Machine-learning estimates, not calculations

1. monoclinic hafnium oxide, N_O–Be_Hf center: estimated HSE06 binding energy for neutral pair from neutral constituents (energy cost of separating the pair) 3.31 eV
2. 4H-silicon carbide, V_Si–P_Si center: ML-estimated HSE06 binding energy for n-type limit, EF = Ec (energy cost of separating the pair) 1.92 eV
3. gallium nitride (GaN), Cr_i–Sn_Ga center: ML-HSE06 binding energy for neutral pair from neutral constituents (energy cost of separating the pair) 0.16 eV
4. beta-Ga2O3 (space group C2/m), B on Ga's site next to interstitial vanadium (V, which isn't a vacancy): surrogate HSE06 binding energy for neutral pair from neutral constituents (energy cost of separating the pair) 0.8 eV